Calculated results with some random noise added

{"formula": "wurtzite AlN", "sg": "P63mc", "case": "Ca substituting for Al complexed with Ca substituting for Al", "xc": "approximate HSE06 hybrid DFT", "(-/2-) defect level above the top of the valence band [eV]": 1.88}
{"formula": "alpha-quartz SiO2", "case": "Si vacancy", "xc": "approximate HSE06 hybrid DFT", "remark": "the host may rearrange around v_Si(-2)", "(0/2-) defect level above the top of the valence band [eV]": 4.49}
{"formula": "diamond-cubic Si", "case": "Zr diffusing interstitially, singly positive, unpaired electrons: 3", "xc": "approximate HSE06 hybrid DFT", "remark": "If the spin changes on the way, to 1 unpaired electrons, the barrier in r2SCAN could be as low as 2.15 eV; If the spin changes on the way, to 1 unpaired electrons, the barrier in HSE06 could be as low as 2.20 eV", "migration barrier for 3D percolation [eV]": 2.12}
{"formula": "α-quartz GeO2", "sg": "P3121", "case": "P on Ge's site next to Y on Ge's site", "xc": "approximate HSE06 hybrid DFT", "remark": "the host may rearrange around P_Ge–Y_Ge(+2)", "(2+/+) defect level above the top of the valence band [eV]": 0.35}
{"formula": "wurtzite GaN", "sg": "P63mc", "case": "Cd on Ga's site next to a vacancy of N", "xc": "approximate HSE06 hybrid DFT", "pair binding energy ((Cd_Ga–V_N)²⁺ from Cd_Ga⁰ + V_N²⁺, positive means attraction) [eV]": 2.03}
{"formula": "zinc-blende AlAs", "case": "He diffusing interstitially, net charge 0", "xc": "approximate HSE06 hybrid DFT", "migration barrier for 3D percolation [eV]": 0.8}
{"formula": "zinc-blende BN", "case": "V_B-mediated Sn_B diffusion, doubly negative", "xc": "approximate r2SCAN meta-GGA", "migration barrier for 3D percolation [eV]": 3.79}
{"formula": "zinc-blende CdTe", "case": "H diffusing interstitially, singly positive", "xc": "approximate HSE06 hybrid DFT", "migration barrier for 3D percolation [eV]": 0.36}